Estimates, from a fitted model

For each compound: ML-estimated band gap [eV]; ML-estimated Young's modulus [GPa]
Ga₃AsP₂: 2.08 130
AsSbSe3: 1.31 36
Ga0.03Al0.97P: 2.50 120
KF₀.₉₅Fe₀.₀₅: 6.47 39
CsBi₅O₈ (#61): 2.78 52
EuAu3Sc4O12: 2.12 170
Lu₀.₂Y₀.₈AsO₄: 5.71 160
LiBrO3: 5.66 48
NaZn₂BBr₂O₃: 5.88 34
SbSI₀.₃Br₀.₇: 2.01 29
FeGa2.8Al0.2: 0.40 170
CuBi₀.₉₅Y₀.₀₅SO: 1.11 90
InAl0.97Ga0.03RbS3.5: 3.23 33
BaRb₂GeO₄: 4.86 53
SrFePd₃O₈: 0.99 120
Ba₀.₉Mg₀.₁AgP: 1.06 90
Na₂Zn₇Ge₆O₂₀: 4.14 80
KErH₄: 4.01 51
LaGa₃Al₄O₁₂: 5.68 230
Cu₂YTaO₆: 2.30 160
B₄CaO₇: 9.85 280
CuCoNO₂: 1.76 90
Sr₀.₅₄Ca₀.₄₆FeO₂: 1.80 150
InCu9P3S14: 2.18 74